Machine-learning estimates, not calculations

monoclinic HfO2 in P21/c, F occupying one O site and one Nb atom in place of a host Hf atom side by side; surrogate HSE06; binding energy (positive if they attract) (F_O(+1) + Nb_Hf(+1) → F_O–Nb_Hf(+2)) -0.31 eV